# Surrogate-model predictions for materials that may not exist (not first-principles results)

[ML-r2SCAN meta-GGA] BeSn3F15 (Im-3): Debye characteristic temperature from the first moment of the phonon spectrum = 588 K
[ML-r2SCAN meta-GGA] calcium silver rhodium oxide (Ca2AgRh3O8) (R3m): Debye characteristic temperature from the first moment of the phonon spectrum = 669 K